Machine-learning estimates, not calculations

Formula	Symmetry	Case	Method	Remark	Result
alpha-gallium nitride	-	(C_i–Li_Ga) defect complex	surrogate HSE06	shallow levels aren't counted	acceptor level (0/1-) above Ev 2.4 eV
4H-SiC	P63mc	F on C's site next to interstitial Fe	ML-HSE06	shallow levels aren't counted	triple donor level (3+/2+) above Ev 0.56 eV
alpha-quartz silica	-	(C_Si–As_O) defect complex	surrogate HSE06	shallow levels aren't counted	donor level (1+/0) above Ev 3.37 eV
CoSi2 (cobalt disilicide)	Fm-3m, cubic	diffusion of silicon-site silver via silicon vacancies, fluorite-type	surrogate r²SCAN	-	migration barrier 1.78 eV
Cu2O (cuprous oxide)	Pn-3m, cubic	(Cl_i–As_Cu) defect complex	ML-predicted HSE06	-	binding energy Eb (neutral defects, positive = bound) 1.05 eV
cubic yttrium oxide	-	(Ga_O–F_O) defect complex	surrogate HSE06	-	binding energy Eb (F_O^1+ + Ga_O^1- -> (F_O-Ga_O)^0, positive = bound) 0.79 eV
alpha-quartz GeO2	P3121	As on O's site next to Fe on Ge's site	ML-HSE06	-	binding energy Eb (As_O^1+ + Fe_Ge^1+ -> (As_O-Fe_Ge)^2+, positive = bound) 2.38 eV
m-zirconia	-	(Ta_Zr–B_Zr) defect complex	estimated HSE06	-	binding energy Eb (B_Zr^2- + Ta_Zr^0 -> (B_Zr-Ta_Zr)^2-, positive = bound) 0.38 eV
CdTe (cadmium telluride)	F-43m, cubic	N_i diffusion, zinc-blende, net charge 0	surrogate HSE06	-	migration barrier 0.9 eV
2H-aluminum nitride	-	(Li_i–Mn_Al) defect complex	ML-estimated HSE06	shallow levels aren't counted	double donor level (2+/1+) above Ev 0.7 eV
beta-silicon nitride	-	(Na_i–Hf_Si) defect complex	ML-estimated HSE06	shallow levels aren't counted	donor level (1+/0) above Ev 3.96 eV
BAs	F-43m	Ru migration by the interstitial mechanism, zinc-blende, charge +2	ML-estimated r²SCAN	-	migration barrier 2.12 eV
HfSiO4 (hafnium silicate)	I4_1/amd, tetragonal	Fe_i diffusion, zircon-type, singly positive	estimated r²SCAN	-	migration barrier 0.5 eV
periclase (magnesium oxide)	-	(Ni_i–La_Mg) defect complex	estimated HSE06	-	binding energy Eb (La_Mg^1+ + Ni_i^1+ -> (La_Mg-Ni_i)^2+, positive = bound) -0.43 eV
monoclinic hafnium oxide	-	(Mo_Hf–Ba_Hf) defect complex	surrogate HSE06	-	binding energy Eb (Fermi level at the host's own trapped hole's level, positive = bound) -0.44 eV
InGaZnO4	P2/m	Hf on In's site next to interstitial Be, an ordered alloy	ML-HSE06	-	binding energy Eb (neutral defects, positive = bound) -0.54 eV
2H-tungsten diselenide	-	(W_i–H_i) defect complex	estimated HSE06	shallow levels aren't counted	triple donor level (3+/2+) above Ev 0.16 eV
rutile SnO2	P42/mnm	Ga on Sn's site next to Zr on Sn's site	estimated HSE06	-	binding energy Eb (Fermi energy at the conduction band edge, positive = bound) 0.1 eV
2H-tungsten disulfide	-	(H_i–Cd_W) defect complex	ML-HSE06	-	binding energy Eb (Cd_W^2- + H_i^1+ -> (Cd_W-H_i)^1-, positive = bound) 1.58 eV
zinc-blende SiGe	F-43m	O on Si's site next to interstitial F, an ordered alloy	ML-HSE06	-	binding energy Eb (neutral defects, positive = bound) 1.97 eV
ZB indium phosphide	-	vanadium at an interstitial site adjacent to a zinc-for-indium substitution	ML-estimated HSE06	-	binding energy Eb (Zn_In^1- + vanadium_i^2+ -> (Zn_In-vanadium_i)^1+, positive = bound) 0.96 eV
zinc blende gallium phosphide	F-43m, cubic	(Li_Ga–Ca_Ga) defect complex	ML-estimated HSE06	-	binding energy Eb (Ca_Ga^1- + Li_Ga^0 + h⁺ -> (Ca_Ga-Li_Ga)^0, positive = bound) 0.62 eV
tetragonal SrTiO3	I4/mcm	Al on Sr's site next to La on Sr's site	estimated HSE06	-	binding energy Eb (Al_Sr^1+ + La_Sr^1+ -> (Al_Sr-La_Sr)^2+, positive = bound) -0.11 eV
alpha-alumina	R-3c, rhombohedral	(Zr_Al–Sb_Al) defect complex	ML-predicted HSE06	-	binding energy Eb (Sb_Al^2- + Zr_Al^1- -> (Sb_Al-Zr_Al)^3-, positive = bound) 1.23 eV